The numbers that follow are not calculations or measurements: all are machine-learned estimates of what the specified method would give. Some random noise has been added.

In the ML-HSE06 description of diamond cubic Si (Fd-3m) containing an interstitial boron atom attached to the dopant-decorated vacancy Mg4V, the neutral-interstitial binding energy is 4.34 eV.
Next is the ZrSi/Si(110) heterointerface hosting the iron interstitial (remark: an idealized interface), where ML-r2SCAN puts the energy of segregation (dopant at the optimal interface site minus dopant in the semiconductor) at about -2.8 eV.
When the F_Si-N_i associate in zinc-blende Si0.5Ge0.5 (F-43m, no. 216, atomically ordered alloy) is treated with ML-HSE06, the binding energy of the complex (neutral defects, positive means attraction) is 1.9 eV.
For reference, the ML-HSE06 neutral-interstitial binding energy for a monovacancy with three Be substituted in its first shell in diamond-cubic germanium (Fd3̄m) with a single lithium interstitial attached is 1.6 eV.
Estimated complex binding energy (energy cost of separating the pair) for neutral pair from neutral constituents for V_O-Co_Al in θ-Al2O3 (C2/m, No. 12) (ML-HSE06): 0.96 eV.
In ML-r2SCAN, the work of separation after relaxation associated with the interface between Al3Sc(111) and Al-terminated V2AlC(0001) containing a sheet density of 9.6e14 nitrogen atoms per cm² (remark: not checked against measurements) is 1.7 J/m2.
In this work, the trapping energy (energy released when the neutral cluster binds one more neutral interstitial) for the vanadium interstitial held at a vacancy with two P on neighbouring lattice sites in diamond cubic Si (Fd-3m) at the ML-HSE06 level is 2.9 eV.
The predicted interfacial work of separation (both surfaces relaxed, impurity retained by the one that binds it more strongly) for an overlayer of In(101) on Hf-terminated SrHfO3(101) with an amount of fluorine equivalent to 0.43 ML at the buried interface (remark: not checked against measurements), using ML-r2SCAN, is about 0.92 J/m2.
For the hafnium interstitial sitting between the a-Dy2O3 film and the SiGe(100) surface (remark: an idealized interface; a learned potential made the glass), the ML-r2SCAN bulk-to-interface transfer energy (dopant energy at the best interface site minus that in the semiconductor) is -7.1 eV.
ML-HSE06 binding energy (positive if they attract) (between neutral defects) for Bi on Ga's site next to interstitial Na in CuAu-I ordered InGaAs2 (P-4m2, an ordered alloy): 0.6 eV.
